formula, symmetry, system, functional, remark, result
OsCeCl7, Cc, -, ML-r²SCAN+rVV10, -, predicted E_gap 0.37 eV
HgMgSi2As4, I-4, F_i defect, "an ML model of the study of a defect (r²SCAN, against HSE06's band edges)", further charges may be stable, ΔHf of the defect at EF = E_VBM + Eg/2 in its most favorable growth limit 1.92 eV
amorphous Hf36Sc29Ca25Zr10 oxynitride with 19% N, -, -, ML-r²SCAN with HSE06's shift, a learned potential made the glass; this method failed a lab check, predicted optical gap E_opt from Tauc extrapolation 3.89 eV
LuKF4, I4_1/a, -, ML-r²SCAN, -, high-frequency dielectric constant ε∞ 2.17
"In0.5625Al0.4375As0.875Sb0.125/Ga0.6875In0.3125Sb interface, pseudomorphic on Al0.0625Ga0.9375Sb(001)", -, -, ML-HSE06+SOC, this method failed a lab check, conduction band offset (second layer relative to the first layer) 0.28 eV
Cu3In, P4/nbm, -, ML-r²SCAN, -, ΔEf 0.03 eV/atom
ZnCl2(100), Pa-3, -, ML-r²SCAN, -, surface energy σ 0.14 J/m^2
Bi3KO4I2, Amm2, "migration of the oxygen vacancy, ion charge: -2, path: the easiest", ML-r²SCAN on a learned potential's paths, -, migration energy barrier 0.48 eV